{"compound": "Al3BeIr4", "space_group": "P4/mmm", "method": "ML-r²SCAN", "compression modulus [GPa]": 258}
{"compound": "Zn4Ni6La", "space_group": "P-6m2", "method": "ML-r²SCAN", "compression modulus [GPa]": 138}
{"compound": "Ge3Te2S", "space_group": "P-3m1", "method": "ML-r²SCAN+rVV10", "compression modulus [GPa]": 49}
{"compound": "PuMnCa2O6", "space_group": "R-3", "method": "ML-r²SCAN+U", "compression modulus [GPa]": 156}